Read every value below as a machine-learned estimate of what the stated method would give, not as a calculation or measurement. Some random noise has been added.

Q: What is the surrogate HSE06 pair binding energy (neutral charge states, negative if unbound) for P on the S sublattice and substitutional In on the Mo site side by side in monolayer MoS2? A: 0.6 eV.
Property: interfacial work of separation (both surfaces relaxed, impurity retained by the one that binds it more strongly); system: the Sr(111)-on-N-terminated Ta2N(-12-11) interface carrying N at a coverage of 1.57 ML (remark: not checked against measurements); surrogate r²SCAN value: 2.1 J/m2.
The surrogate HSE06 number for the binding energy (positive if they attract) (between neutral defects) of interstitial Li next to interstitial Zn in zinc-blende InP (F-43m) is 1.01 eV.
Result for Ba substituting for Mg complexed with a Cl interstitial defect (Ba_Mg–Clᵢ) in MgO, surrogate HSE06 level, complex binding energy (neutral pair from neutral constituents, energy released on pairing): 1.2 eV.
This section concerns a single Nb interstitial at the interface between Ca and Ge(001) (remark: an idealized interface), whose dopant segregation energy (best interface site relative to the semiconductor interior, negative if the interface is preferred) in surrogate r²SCAN is -1.5 eV.
Based on surrogate r²SCAN, the relaxed separation energy per unit area for the Sn(100)/ZrSiO4(100) interface with Cl at a coverage of 1.00 ML (remark: not checked against measurements) is estimated at about 0.1 J/m2.
What does surrogate r²SCAN give for the relaxed interfacial work of separation of the Rh(111)-on-VN(001) interface carrying 0.62 ML of S (remark: not checked against measurements)? 0.26 J/m2.
Entry for an extra vanadium atom between lattice sites at the interface of Si(001) with an overlayer of VGe2 (remark: an idealized interface): surrogate r²SCAN interfacial dopant segregation energy = about -2.5 eV.
With surrogate HSE06, the binding energy (positive means attraction) for neutral defects for a nearest-neighbor W<sub>i</sub>–Li<sub>i</sub> pair in zinc blende ZnTe is 0.8 eV.
Here the relaxed separation work for the In(101)/MoC(10-11) junction incorporating F at an areal density of 13.7 nm^-2 (remark: this method has passed no lab check, and failed one on pairs that react) is given by surrogate r²SCAN+rVV10 as about 1.5 J/m2.
Evaluating the segregation energy (energy change on moving the dopant from inside the semiconductor to its most stable interface site) for one Hf atom in an interstitial position sitting between the Re film and the Si(001) surface (remark: an idealized interface) with surrogate r²SCAN gives -3.7 eV.
Note that the surrogate HSE06 cumulative binding energy for a complex of one vacancy and two Sn and two N on adjoining lattice sites in diamond cubic Si (Fd-3m) (remark: all defects neutral) is 6.4 eV.
Density functional theory with surrogate HSE06 puts the binding energy (positive if they attract) (between neutral defects) for a defect pair of a vanadium interstitial defect and a H-for-O substitution in C-type yttria at about 1.6 eV.
The table lists the surrogate HSE06 attachment energy (one extra neutral interstitial joining a neutral cluster, positive if bound) for the Ru_i defect bound to a vacancy decorated with three Mg on adjacent substitutional sites in diamond cubic Si (Fd-3m) as 2.06 eV.
The surrogate r²SCAN+rVV10 value of the work of separation (relaxed separated slabs minus the joined interface, per unit area, with the impurity on its preferred side) for the Tl(0001)/V-terminated VB2(0001) stack with 13.0 atoms/nm² of F between the layers (remark: this method has passed no lab check, and failed one on pairs that react) is 0.47 J/m2.
Evaluating the association energy (neutral defects, positive means attraction) for the (Ru_i + Au_Ge) complex in zinc-blende Si0.5Ge0.5 (F-43m, ordered arrangement of the alloy atoms) with surrogate HSE06 gives 1.21 eV.
